Neural-network predictions for real and hypothetical materials (not first-principles results).

Mn₂CoSc in Imm2 | ML-r2SCAN | shear modulus: 63 GPa
Si₁₂As₈Ru₂₅ in Pnma | ML-r2SCAN | bulk modulus: 235 GPa
Ba3Er(CO3)F7 in Cmcm | ML-HSE06 (remark: 4f levels left out) | estimated band gap: 7.51 eV
cubic YPt₃(111) on cubic KF(100) | ML-r²SCAN+rVV10 with HSE06 band edges (remark: this method failed a lab check) | electron barrier: 1.81 eV
schafarzikite-type NiSb₂O₄ | ML-r2SCAN | formation energy: -1.38 eV per atom
CsNa₂Ho(PO₄)₂ in P3̄m1, oxygen vacancy, under the most favorable growth conditions for the defect | ML-r²SCAN with HSE06 band edges (remark: further charges may be stable) | formation energy with Fermi level in mid gap: 0.95 eV
LiAlSiAs₂(112̄0) surface in R3m | ML-r²SCAN+rVV10 | surface energy: 0.93 J/m²
glassy aluminum titanium hafnium oxide (Ti/(Al+Ti+Hf) = 0.35, Hf/(Al+Ti+Hf) = 0.21) | ML-r²SCAN with HSE06's shift (remark: a learned potential made the glass; this method failed a lab check) | estimated Tauc gap: 4.29 eV